Estimates for ideal, clean interfaces

Compound, Method, Remark, Work of separation [J/m²]
Sr(111) deposited on β-gallia-type Ga2O3(010), estimated r2SCAN+rVV10, this method failed a lab check: a work of adhesion's change between two substrates, 2.95
fcc Al(111)/CrB-type TaB(010) interface, estimated r2SCAN+rVV10, -, 4.03